To the reader: each result here is what a machine-learned model estimates the named functional would give, not a calculation or measurement. Some random noise has been added.

Based on ML-predicted HSE06, the complex binding energy (sum of the two neutral formation energies minus that of the neutral pair) for a complex of In occupying one Si site and the F_Si substitutional defect at nearest-neighbour separation in silicon is estimated at 2.49 eV.
Method: ML-predicted HSE06; property: complex binding energy (sum of the two neutral formation energies minus that of the neutral pair); structure: a pair of adjacent defects in zinc-blende ZnSe comprising the Ni_i defect and an interstitial Au atom; value: about 1.41 eV.
The ML-predicted r2SCAN+rVV10 value of the relaxed separation energy per unit area for Pd(001)/MoO2(100) (tugarinovite structure) with Al at an areal density of 8.5 nm^-2 between film and substrate (remark: this method has passed no lab check, and failed one on pairs that react) is 2.3 J/m2.
[ML-predicted HSE06] The pair stabilization energy (energy saved by combining two neutral defects into a neutral complex) for a substitutional O atom directly beside Ta at an interstitial site in Ge is 3.3 eV.
For a film of In(101) on Ta-ended TaN(0001) (tungsten carbide structure) with N impurities at 1.3e15 cm⁻² at the interface (remark: this method has passed no lab check, and failed one on pairs that react), the work of adhesion (energy per area to part the interface into relaxed surfaces, leaving the impurity where the energy is lower) expected from ML-predicted r2SCAN+rVV10 is about 1.6 J/m².
We consider a cluster of two Sb and one As substituted next to a vacancy in Si (Fd-3m), for which the ML-predicted HSE06 total binding energy (energy released on assembling the neutral cluster from isolated neutral defects) is 4.7 eV.
For silicon containing a single Zr interstitial attached to a vacancy with three Te on neighbouring lattice sites (remark: all defects neutral), the incremental interstitial binding energy expected from ML-predicted HSE06 is about 1.0 eV.
Based on ML-predicted HSE06, the neutral-pair binding energy (positive when the pair is more stable than its separate neutral parts) for a complex of the Mn_i defect and an interstitial N atom at nearest-neighbour separation in rutile SnO2 is estimated at 3.23 eV.
For the C interstitial placed at the AuSn (relaxed from COD 1510301)-on-Si(110) interface (remark: an idealized interface), ML-predicted r2SCAN gives the interfacial segregation energy (energy at the preferred interface site, taking the semiconductor interior as zero) as about -1.9 eV.
Entry for the Li interstitial attached to a vacant site bordered by one Ga in substitutional positions in germanium: ML-predicted HSE06 trapping energy (energy released when the neutral cluster binds one more neutral interstitial) = 1.8 eV.
With the ML-predicted r2SCAN+rVV10 functional, the relaxed adhesion energy (work per area to split the interface, minimized over which surface keeps the impurity) for Ta(110)/TiO2-ended SrTiO3(001) (cubic perovskite structure) with 1.1e15 atoms/cm² of Mg between film and substrate (remark: this method failed a lab check: a work of adhesion's change between two substrates) works out to 1.9 J/m2.
System: Cu at an interstitial site and substitutional Li on the Ga site in adjacent positions in the GaSb (F-43m) lattice; functional: ML-predicted HSE06; association energy (energy released on pairing, with all species neutral): 1.2 eV.
The ML-predicted HSE06 binding energy for the first-neighbour pair formed by a vacant S site and P at a site normally held by S in ZnS (F-43m) (remark: all defects neutral) is 3.0 eV.
ML-predicted r2SCAN | interstitial H at the junction of amorphous Sc0.6La0.4O1.5 and Si(001) (remark: an idealized interface; a learned potential made the glass) | interfacial dopant segregation energy | about -1.7 eV
The ML-predicted HSE06 functional places the binding energy (separated minus paired, all defects neutral) for the nearest-neighbour pair of Al on a host lattice site and a substitutional Ti atom in silicon at 0.2 eV.
Going by ML-predicted r2SCAN+rVV10, the relaxed work of separation for polar orthorhombic hafnia-type HfO2(210) coated with TiAl(101), with 6.1 atoms/nm² of C at the boundary (remark: this method failed a lab check: a work of adhesion's change between two substrates) should be 1.67 J/m².
[ML-predicted HSE06] The total neutral-cluster binding energy for a monovacancy with one Sn and two C substituted in its first shell in Si (Fd-3m) is about 1.87 eV.
For a system consisting of the vacancy-centred Se2BeV cluster in germanium, the ML-predicted HSE06 cluster binding energy (isolated neutral vacancy and dopants minus the neutral cluster) is 5.4 eV.
